Values estimated by a neural network (not simulated directly).

When Y₂CoMoC in P4/mmm is calculated with ML-r2SCAN (remark: probably metallic, and in good metals electrons carry most of the heat), the lower limit of lattice thermal conductivity is 0.96 W/(m·K). We ran ML-r2SCAN on Ta₄Zn₃In₆Ge₂ in Cmmm (remark: probably metallic, and in good metals electrons carry most of the heat) and found that its lower limit of lattice thermal conductivity is 0.686 W/(m·K).